Ti₄GeAs₇ (space group R3̄m)
functional: ML-DFT-r2SCAN
electron-phonon resistivity at 300 K: 50 uOhm cm

CsDySe₄ (space group P4/nbm), F substitutional on Se (F_Se)
functional: ML-r²SCAN+rVV10 with HSE06 band edges
remark: further charges may be stable; 4f levels left out
acceptor ionization energy (0/-): 0.15 eV

Mn17Al5Sn2C7 (space group R-3m), neutral Al vacancy, Al-rich
functional: ML-DFT-r2SCAN
energy of formation: 1.88 eV

Tl₂S₃ (space group I4/mmm)
functional: ML-DFT-r2SCAN
B0: 29.3 GPa

YIn3 on Ga2AsP(001)
functional: ML-r²SCAN with HSE06 band edges
remark: this method failed a lab check
φBn: 0.75 eV

amorphous Ge31S45Se24
functional: ML-DFT-r2SCAN
remark: a learned potential made the glass
low-frequency dielectric constant: 6.34

LiZnTaO₄ (space group Imma)
functional: ML-DFT-r2SCAN
estimated E_gap: 3.47 eV

BaCa3Ga2 (space group P6/mmm)
functional: ML-DFT-r2SCAN
plasma frequency ωp: 2.54 eV